Estimates from a network trained on simulations for possibly hypothetical materials (not simulated directly).

compound; space group; case; method; remark; result
ZrTiNi2As4O16; P-1; -; ML-r²SCAN+U; -; effective mass of electrons 7.5 mₑ
calcium in ruthenium at 550 K; -; -; ML-DFT-r2SCAN; -; grain boundary segregation free energy -1.16 eV
Fm-3m KCl(110) on Pnma LaGaO3(100); -; -; ML-r²SCAN+rVV10 with HSE06 band edges; -; valence band lineup (KCl measured from LaGaO3) -0.69 eV
Mg4NbSi4Ru7; Pmmm; -; ML-DFT-r2SCAN; -; E_form -0.49 eV atom⁻¹
Al0.75Ga0.25As0.3125Sb0.6875/AlAs0.3125P0.6875, pseudomorphic on InP(001); -; -; ML-HSE06 with spin–orbit coupling; this method failed a lab check; valence band lineup (Al0.75Ga0.25As0.3125Sb0.6875 measured from AlAs0.3125P0.6875) 0.85 eV
ditantalum silicide deposited on zinc oxide (10-10); -; -; ML-r²SCAN with HSE06 band edges; this method failed a lab check; n-type Schottky barrier -0.18 eV
VPd6Ag5; Cmmm; -; ML-DFT-r2SCAN; -; estimated energy band gap 0.00 eV
Ho3CrO6; R-3; (4-1-32) surface, from the bulk band edges; ML-DFT-r2SCAN; 4f levels left out; ionisation energy 4.82 eV
amorphous Al60Si28La12 oxide; -; -; ML-DFT-HSE06; a learned potential made the glass; estimated energy gap including band tails 5.51 eV
Ca2YTaO6; I4/m; N on the O site; ML-r²SCAN with HSE06 band edges; further charges may be stable; acceptor level (0/-) above Ev 2.00 eV
GaFe2Rh8; C2/m; -; ML-DFT-r2SCAN; -; estimated energy band gap 0.00 eV
aluminium (Al); P63/mmc; La as a dilute alloying solute; ML-DFT-r2SCAN; -; solution energy E_sol (elemental solute reference) 0.24 eV
Zn6B2Rh21W3; C2/m; (Zn_Rh + Rh_Zn) defect complex, charge: 0; ML-DFT-r2SCAN; -; E_f (close antisite pair) 0.27 eV
OsSb2O7; Pc; neutral Os vacancy, Os-rich; ML-DFT-r2SCAN; -; E_form 5.41 eV
PtY6Ni2; Immm; -; ML-DFT-r2SCAN; -; estimated energy band gap 0.00 eV
amorphous SiPBOx (Si:P:B = 66:20:14); -; -; ML-r²SCAN+rVV10; a learned potential made the glass; formation energy per atom -2.76 eV atom⁻¹
cubic TbHg(100) contact to cubic indium phosphide (110), lattice match 2; -; -; ML-r²SCAN+rVV10 with HSE06 band edges; "this method failed a lab check; 4f levels left out"; n-type Schottky barrier 0.31 eV
PdGa7Mo12O48; P1; -; ML-DFT-r2SCAN; -; E_form -1.99 eV atom⁻¹
ZrTiVO6; Pmn21; -; ML-r²SCAN+U; -; modulus of elasticity in shear 91 GPa
Na2Sr9LiPt3O18; P3m1; (0001) surface; ML-DFT-r2SCAN; -; surface energy γ 0.65 J/m²
(0001)-oriented LiBi2Te4 surface; R-3m; -; ML-RPBE; -; OH adsorption energy (RPBE) 1.22 eV
Y2AgV9S18; C2/m; (100) surface; ML-DFT-r2SCAN; -; surface energy γ 0.40 J/m²
RbBiCl4; P2/c; -; ML-r²SCAN+rVV10; -; estimated energy band gap 3.90 eV
La3Zn3Al2; Cmcm; -; ML-DFT-r2SCAN; -; E_form -0.41 eV atom⁻¹
CdGa4O7; C2/c; Li on the Cd site; ML-DFT-HSE06; further charges may be stable; acceptor level (0/-) above Ev 0.75 eV
O19H17NS; P-1; -; ML-r²SCAN+rVV10; -; effective mass of electrons 21.2 mₑ
amorphous Ti0.6Hf0.4S1.45N0.36/single-layer molybdenum disulfide gate stack; -; -; ML-r²SCAN with hybrid band edges; "a learned potential made the glass; this method failed a lab check"; conduction band offset (Ti0.6Hf0.4S1.45N0.36 minus MoS2) 0.65 eV
amorphous As47Mg34Al19 oxide; -; -; ML-DFT-HSE06; a learned potential made the glass; estimated energy gap including band tails 4.68 eV
(130)-oriented La2Re2Ga2C surface; Cmcm; -; an ML model of the study of adsorption in HSE06 (starting from r²SCAN's structures); -; CO adsorption energy (HSE06) -2.46 eV
C6H6AgClO4; Cmcm; -; ML-r²SCAN and r²SCAN+rVV10; -; static dielectric constant 5.15
cubic strontium sulfide (100)/orthorhombic LaOS(110) heterojunction, lattice match 2; -; -; ML-r²SCAN+rVV10 with HSE06 band edges; -; valence band lineup (SrS measured from LaOS) -1.10 eV
a-SiO2/a-HfO2 (oxide layer: 50% Al + 50% Pr); -; -; ML-DFT-r2SCAN; "a learned potential made the glass; this method failed a lab check; the HfO2 is largely crystalline"; shift in threshold voltage -0.328 V